Output of a DFT surrogate:

Q: What does ML-r2SCAN give for non-crystalline 60MgO–40ZrO₂ (mol%) (remark: a learned potential made the glass)?
A: The dielectric constant κ (static) is 17.

Task: estimate the ML-r2SCAN+rVV10 with HSE06 band edges result for ML Sb₂Te₃ in contact with CoSi₂(110) (remark: this method failed a lab check).
Answer: Schottky barrier to the conduction band -0.1 eV

Q: What does ML-r2SCAN give for the Li₃Rh₂ (101̄2) surface (P6₃/mmc)?
A: The surface energy per unit area is 1.1 J/m².

Task: estimate the ML-r2SCAN+rVV10 result for Tl3Ca2PaS6 (C2/m).
Answer: effective mass of holes 0.7 m_e

Q: What does ML-RPBE give for the O₆RuTi₂ (131) surface (Cmmm)?
A: The hydrogen adsorption energy calculated with the RPBE functional is -0.7 eV.

Task: estimate the ML-r2SCAN+D3 result for non-crystalline Ga₁₉Ge₁₆Sb₁₀Se₅₅ (remark: a learned potential made the glass).
Answer: estimated band gap (tail states excluded) 1.7 eV

Q: What does ML-RPBE give for the Pd₁₈Zr₁₇ (100) surface (C2/m)?
A: The nitrogen adsorption energy calculated with the RPBE functional is -2.0 eV.

Q: What does ML-r2SCAN+U give for MgMnZr2O6 (R3c) (remark: without LO-TO splitting)?
A: The highest-frequency Γ mode without LO–TO splitting is 709 cm-1.

Task: estimate the ML-r2SCAN result for ReO₃ on top of ZnO(0001).
Answer: interfacial energy 0.7 J/m²

Q: What does ML-r2SCAN give for Co₂CuW₆ (P4₂/mnm)?
A: The ΔH_f is 0.2 eV/atom.

Q: What does ML-r2SCAN+rVV10 with HSE06 band edges give for ML GaTe in contact with VN(100) (remark: this method failed a lab check)?
A: The Schottky barrier to the conduction band is 0.4 eV.

Q: What does ML-HSE06 give for B₂CLi₃O₁₈Si₆ (I4̄2d)?
A: The estimated bandgap is 3.9 eV.

Task: estimate the ML-r2SCAN+rVV10 result for Ir(001)/IrO₂(101) (remark: this method failed a lab check).
Answer: W_sep 3.5 J/m²

Task: estimate the ML-r2SCAN+rVV10 result for a bilayer of Nb₂AgTe₄ (remark: this method failed a lab check).
Answer: work of separation W_sep 0.45 J/m²

Task: estimate the ML-r2SCAN+U result for CuF₆W (Pmn2₁).
Answer: effective mass of holes 6 m_e

Task: estimate the ML-GW (G0W0@r2SCAN) result for Ga₃Te₄V (P4̄3m).
Answer: estimated bandgap 1.0 eV

Q: What does ML-r2SCAN+rVV10 with HSE06 band edges give for AuZn(100) on top of SiSe₂(010) (remark: this method failed a lab check)?
A: The Schottky barrier to the conduction band is 0.4 eV.

Task: estimate the ML-r2SCAN result for Sc3Rh on amorphous ZrO2 (remark: a learned potential made the glass).
Answer: work per unit area to separate the interface without relaxation 4.3 J/m²

Task: estimate the ML model of the study of adsorption in HSE06 (starting from r2SCAN's structures) result for the (10-10) surface of Ti2Be3Ag (P63/mmc).
Answer: adsorption energy E_ads of CO calculated with the HSE06 hybrid functional -3.1 eV

Task: estimate the ML-r2SCAN+rVV10 with HSE06 band edges result for a Si-site vacancy (V(Si)) in KS₄SiSm (P2₁2₁2₁) (in the growth that favours it most) (remark: further charges may be stable).
Answer: midgap formation energy 1.8 eV

Q: What does ML-r2SCAN give for NaO₅PaZr (C2/c)?
A: The effective mass of holes is 2.2 m_e.

Q: What does ML-r2SCAN give for the InS₆Sc₃ (321) surface (Ia3̄)?
A: The surface energy per unit area is 0.6 J/m².

Task: estimate the ML-r2SCAN result for Bi2Nb9Mn (Pmm2).
Answer: ρ(300 K) 105 μΩ cm

Task: estimate the ML-r2SCAN+rVV10 result for NpTe₄Tl₂U (P1̄).
Answer: ΔH_f -0.9 eV/atom

Q: What does ML-r2SCAN with HSE06 band edges give for ScRh3 on c-BN(110) (remark: this method failed a lab check)?
A: The Schottky barrier to the conduction band is 3.0 eV.

Q: What does ML-r2SCAN give for BaZn2Al3 (P6/mmm)?
A: The plasma frequency is 6.0 eV.

Task: estimate the ML model of a learned potential result for amorphous Ti41As30Sc29 oxynitride with 21% N.
Answer: specific mass 4.2 g/cm^3

Task: estimate the ML-r2SCAN+rVV10 result for P-4m2 AlInP2(112) [zincblende (110)] on Fd-3m C(100) (remark: this method failed a lab check).
Answer: W_sep 3.0 J/m²

Q: What does ML-r2SCAN+rVV10 give for BaLaSmCuO5 (Cmmm)?
A: The ΔH_f is -3.0 eV/atom.

Q: What does ML-r2SCAN give for terbium orthotantalate (TbTaO₄) (C2/c)?
A: The ΔH_f is -3.6 eV/atom.

Q: What does an ML model of the study of adsorption in HSE06 (starting from r2SCAN's structures) give for the (010) surface of V3Pd13 (Amm2)?
A: The ΔE_Cl* (HSE06) is -1.1 eV.

Q: What does ML-HSE06 give for AlCuTe₅Zn₃ (P1)?
A: The estimated bandgap is 2.3 eV.